Estimated by a model fitted to DFT

F-43m AlSb(110) on P-43m Cu3VS4(110) was studied in surrogate r²SCAN+rVV10, where its separation work equals 0.8 J m⁻².